Predictions of a model fitted to DFT for materials that may not exist (not calculations)

We ran ML-r2SCAN+rVV10 on Sr2YCrSe4 in No. 10 and found that its predicted band gap is 0.0 eV.

When Fe5NiGa2 in No. 115 is calculated with ML-DFT (r2SCAN), the predicted band gap is 0.0 eV.

When Li7MgZrIn6O15 in No. 156 is calculated with ML-DFT (r2SCAN), the predicted band gap is 0.0 eV.

We ran ML-DFT (r2SCAN) on Mn2Au3Si in No. 227 and found that its predicted band gap is 0.0 eV.